{"compound": "Ge₃O₄", "space_group": "No. 135", "system": "substitutional nitrogen impurity at the oxygen site (N_O)", "method": "ML-r²SCAN with HSE06 band edges", "remark": "further charges may be stable", "(0/1−) thermodynamic transition level above the valence band edge [eV]": 0.72}
{"compound": "FeRu on a-Al₂O₃, with 4.5 interfacial O atoms per nm²", "method": "ML-DFT-r2SCAN", "remark": "a learned potential made the glass; this method failed a lab check", "Φm,eff [eV]": 5.15}